{"formula": "MgGeSbP", "sg": "I2_12_12_1, no. 24", "xc": "ML-r2SCAN+rVV10, without spin-orbit coupling, averaged at 300 K, over all directions", "mean hole mass [mₑ]": 0.4}
{"formula": "Mo3Ag3ZnTa2O18", "sg": "Fdd2, no. 43", "xc": "ML-r2SCAN+U", "static dielectric constant": 21}